Machine-learning estimates for possibly hypothetical materials (not first-principles results).

orthorhombic Cu1 In1 Si1 [Pnma] was studied in ML-DFT (r2SCAN), where its first moment of the normalized phonon density of states equals 170 1/cm.

Within ML-DFT (r2SCAN), monoclinic O26 Sn7 Ti6 [C2/c] is found to have a first moment of the normalized phonon density of states of 385 1/cm.